According to an ML model of the study of adsorption in HSE06 (starting from r2SCAN+rVV10's structures), the Nb2Sr2Ba3C2S10(11-2) surface (P2_1/c, monoclinic) has an Ead of O using HSE06 of 0.62 eV.
At the ML-r2SCAN with HSE06 band edges level, interstitial H in PtGe23N32 (R-3m) (remark: further charges may be stable) shows a (+/0) thermodynamic transition level above the valence band edge of 2.69 eV.
At the ML-RPBE level, the cubic aluminum nitride(110) surface (F-43m, cubic) shows a ΔE_H (RPBE) of 0.38 eV.
According to ML-r2SCAN meta-GGA, the (0001) surface of LiGaB4 (P6/mmm) has an electron work function of 3.37 eV.
According to ML-r2SCAN meta-GGA, Rh2La2Ba (C2/m, monoclinic) has an E_f of -0.52 eV per atom.
At the ML-r2SCAN+D4 level, the (20-27) surface of LiCd3Ag2H3Br6 (P63/mmc) shows an ionisation energy of 6.31 eV.
At the ML-r2SCAN+rVV10 level, the PbWO4(001)–Pt(111) interface (remark: this method failed a lab check) shows an ideal work of separation of 0.77 J/m².
According to ML-r2SCAN+rVV10, the BP(110)–CuPd(110) interface (remark: this method failed a lab check) has an ideal work of separation of 2.72 J/m².
According to ML-r2SCAN+rVV10, amorphous In66Ag34 oxide (remark: a learned potential made the glass) has an energy of formation from the elements of -1.43 eV per atom.
According to ML-HSE06 hybrid DFT, Ba2SbBr (R-3m, rhombohedral) has an estimated band gap of 1.45 eV.
At the ML-r2SCAN meta-GGA level, Pb3ZrGa3O (Pmmm, orthorhombic) shows a modulus of rigidity of 13.8 GPa.
At the ML-r2SCAN+rVV10 level, Ta0.69Zr0.2Hf0.11O2.345 glass (remark: a learned potential made the glass) shows an energy of formation from the elements of -3.21 eV per atom.
According to ML-r2SCAN meta-GGA, InCo2GeSb (Pm, monoclinic) has an E_f of 0.01 eV per atom.
According to ML-r2SCAN meta-GGA, an amorphous SiO2/HfO2 gate stack with 10.9×10¹⁴ cations/cm² in its 50% Li–50% Sr oxide dipole layer (remark: a learned potential made the glass; this method failed a lab check; the HfO2 is largely crystalline) has a Vth shift of -1.048 V.
At the ML-DD-RSH-CAM level, Fe vacancy in ThFe4Sb12 (Im-3) (remark: further charges may be stable) shows a (0/−) thermodynamic transition level above the valence band edge of 0.41 eV.
According to ML-GGA-PBEsol, V2RuSc (Fm-3m, cubic) has an estimated band gap of 0.00 eV.